ML estimates for real and hypothetical materials (not simulated directly):

| Formula | Symmetry | Method | Remark | Highest zone-center phonon frequency [cm⁻¹] |
|---|---|---|---|---|
| Ca3Ga2SnO8 | Imma | ML-r²SCAN | without LO-TO splitting | 740 |
| Li2Ni9Si3O16 | #8 | ML-r²SCAN | without LO-TO splitting | 895 |